Estimates, from a fitted model

For each compound: ML-estimated a lattice parameter [Å]; ML-estimated bulk modulus K [GPa]; ML-estimated thermal conductivity [W m⁻¹ K⁻¹]; ML-estimated enthalpy of formation from the elements [eV/atom]
Tb4LiCu (F-43m, cubic): 12.15 42.1 1.64 -0.11
SrLiP (P63/mmc, hexagonal): 4.444 45.9 3.53 -1.1
ZnS0.03O0.97 (P63mc): 3.296 138 22.3 -1.8
Ni0.32Au0.68 (Fm-3m, cubic): 3.531 175 106 0.02
MnSiPd (F-43m): 6.300 119 11.1 -0.50
PrHg3 (Pm-3m): 6.001 61 16.0 -0.48
CeAsAu (P63/mmc, hexagonal): 4.412 86 1.76 -1.0
Sr0.8Ba1.2AlO3F (P4/nmm, tetragonal): 4.334 100 2.10 -3.5
Pr3Bi (Pm-3m): 5.008 43.6 6.9 -0.62
V0.96Ti0.04 (Im-3m, cubic): 4.056 162 23.9 -0.04
Mn6Cr6N (Fd-3m, cubic): 8.14 151 5.8 -0.15
La13Ga21Cu6 (Im-3): 6.57 65 7.3 -0.59
W7B3 (P63mc): 6.288 361 32.0 -0.22
Sr2TbNbO6 (I4/m, tetragonal): 5.981 139 2.43 -3.4
GaHoRh2 (Fm-3m, cubic): 6.38 160 34.6 -0.9
ZnGa1.54Al0.46O4 (Fd-3m, cubic): 7.95 198 8.0 -2.4
La0.9Nd0.1Ru4Sb12 (Im-3, cubic): 9.40 98 2.25 -0.36
Na2NiSn3S8 (Fd-3m): 12.10 43.2 1.10 -0.72
LaAg0.7Au0.3Sb2 (P4/nmm, tetragonal): 4.433 72 18.6 -0.8
Ce3MgAlS7 (P63): 10.28 63 1.15 -2.1
V2.08Mo0.92Si (Pm-3n, cubic): 5.800 218 19.8 -0.48
YAl3Pb2O8 (Pn-3m): 9.27 75 2.32 -2.8
K3RuO4 (P4122, tetragonal): 7.92 40.0 2.07 -1.6
Ge2Pd (I4/mcm): 6.172 117 24.2 -0.34
Mn3In (P63cm, hexagonal): 5.668 70 5.9 -0.04
Ge57Fe27In15.2Al0.8 (Pm-3m, cubic): 7.39 108 4.65 -0.09
Ca(MnSn)6 (P6/mmm, hexagonal): 5.736 62 6.2 -0.16
KCaFeF6 (P-31c, trigonal): 6.90 38.2 2.55 -3.2
Tm2CuO4 (I4/mmm, tetragonal): 3.796 147 6.2 -3.1
Nb4Br8O9 (I4mm, tetragonal): 7.11 26.1 1.88 -1.7
TaCu2Ag (Fm-3m, cubic): 4.636 156 36.9 0.09
EuAlCoP2 (I4/mmm): 4.118 67 3.80 -1.0